{"compound": "AlHf3N4", "space_group": "Pm-3m", "method": "ML-r2SCAN", "interband imaginary permittivity ε″ at 5 eV": 2.67}
{"compound": "Sr4La6Zn20Pt5Au5", "space_group": "I-4m2", "method": "ML-r2SCAN", "interband imaginary permittivity ε″ at 5 eV": 6.28}
{"compound": "MgV12Cr3Co2 intermetallic", "space_group": "P4/mmm", "method": "ML-r2SCAN", "interband imaginary permittivity ε″ at 5 eV": 9.0}
{"compound": "Sr2RhIrIn6 intermetallic", "space_group": "R-3m", "method": "ML-r2SCAN", "interband imaginary permittivity ε″ at 5 eV": 5.65}
{"compound": "CaLaAl10Rh2", "space_group": "P4/mmm", "method": "ML-r2SCAN", "interband imaginary permittivity ε″ at 5 eV": 8.02}
{"compound": "HfRhTi", "space_group": "Pnma", "method": "ML-r2SCAN", "interband imaginary permittivity ε″ at 5 eV": 11.3}
{"compound": "Sn3Ir2Ga4", "space_group": "C2/m", "method": "ML-r2SCAN", "interband imaginary permittivity ε″ at 5 eV": 10.1}
{"compound": "CeAgPb intermetallic", "space_group": "P63mc", "method": "ML-r2SCAN", "interband imaginary permittivity ε″ at 5 eV": 7.55}
{"compound": "MgIn3Ru2Rh3 intermetallic", "space_group": "Cmmm", "method": "ML-r2SCAN", "interband imaginary permittivity ε″ at 5 eV": 7.00}
{"compound": "Ca2NiIr4Ge3", "space_group": "P-4m2", "method": "ML-r2SCAN", "interband imaginary permittivity ε″ at 5 eV": 6.37}
{"compound": "zinc manganese sulfide ZnMn4S8", "space_group": "R-3m", "method": "ML-r2SCAN", "interband imaginary permittivity ε″ at 5 eV": 6.46}
{"compound": "Sc2MnIn", "space_group": "P4/mmm", "method": "ML-r2SCAN", "interband imaginary permittivity ε″ at 5 eV": 7.96}
{"compound": "Ti6RhPd5 intermetallic", "space_group": "Cmmm", "method": "ML-r2SCAN", "interband imaginary permittivity ε″ at 5 eV": 10.8}
{"compound": "SrGa9IrPd intermetallic", "space_group": "Cm", "method": "ML-r2SCAN", "interband imaginary permittivity ε″ at 5 eV": 6.94}
{"compound": "platinum lead antimonide Pt6PbSb", "space_group": "P4/mmm", "method": "ML-r2SCAN", "interband imaginary permittivity ε″ at 5 eV": 8.9}
{"compound": "LaIrSbO", "space_group": "P4/nmm", "method": "ML-r2SCAN", "interband imaginary permittivity ε″ at 5 eV": 6.97}
{"compound": "scandium hafnium carbide Sc3Hf2C4", "space_group": "C2/m", "method": "ML-r2SCAN", "interband imaginary permittivity ε″ at 5 eV": 7.54}
{"compound": "HfZr5Ir2 intermetallic", "space_group": "Pbam", "method": "ML-r2SCAN", "interband imaginary permittivity ε″ at 5 eV": 11.2}
{"compound": "BaCu7Zn5 intermetallic", "space_group": "Imm2", "method": "ML-r2SCAN", "interband imaginary permittivity ε″ at 5 eV": 4.89}
{"compound": "scandium zirconium molybdenum carbide ScZrMoC", "space_group": "P-6m2", "method": "ML-r2SCAN", "interband imaginary permittivity ε″ at 5 eV": 9.6}
{"compound": "lanthanum gallium nitride La3GaN", "space_group": "Pm-3m", "method": "ML-r2SCAN", "interband imaginary permittivity ε″ at 5 eV": 7.29}
{"compound": "tantalum iron carbide Ta2Fe6C", "space_group": "I4/mmm", "method": "ML-r2SCAN", "interband imaginary permittivity ε″ at 5 eV": 10.3}
{"compound": "Sc3Cr4Sn2 intermetallic", "space_group": "C2/m", "method": "ML-r2SCAN", "interband imaginary permittivity ε″ at 5 eV": 8.5}
{"compound": "YPd5Al2 intermetallic", "space_group": "I4/mmm", "method": "ML-r2SCAN", "interband imaginary permittivity ε″ at 5 eV": 7.48}
{"compound": "ZnCo3 intermetallic", "space_group": "Pm-3m", "method": "ML-r2SCAN", "interband imaginary permittivity ε″ at 5 eV": 5.32}
{"compound": "Ba2Tl4CuSn3 intermetallic", "space_group": "P-4m2", "method": "ML-r2SCAN", "interband imaginary permittivity ε″ at 5 eV": 4.68}
{"compound": "Pd2CuW intermetallic", "space_group": "P4/mmm", "method": "ML-r2SCAN", "interband imaginary permittivity ε″ at 5 eV": 8.41}
{"compound": "Fe3Cu4Ni9Pt8 intermetallic", "space_group": "P2/m", "method": "ML-r2SCAN", "interband imaginary permittivity ε″ at 5 eV": 5.52}
{"compound": "PdAgAu2 intermetallic", "space_group": "Fm-3m", "method": "ML-r2SCAN", "interband imaginary permittivity ε″ at 5 eV": 4.59}
{"compound": "Lu3Nb3Zn2 intermetallic", "space_group": "Pmmm", "method": "ML-r2SCAN", "interband imaginary permittivity ε″ at 5 eV": 7.25}
{"compound": "Mg4RhAg2 intermetallic", "space_group": "R-3m", "method": "ML-r2SCAN", "interband imaginary permittivity ε″ at 5 eV": 2.87}
{"compound": "Ca3Ni12Sn intermetallic", "space_group": "P4/mmm", "method": "ML-r2SCAN", "interband imaginary permittivity ε″ at 5 eV": 6.17}